Na₄CoTlO₅ (ML-estimated refraction index: 2.06)
Students should remember that Na₂Sb₂BeO₇ has an ML-estimated index n of 1.75.
The room-temperature ML-estimated index of refraction of K₃LiS₂O₈ comes to 1.5.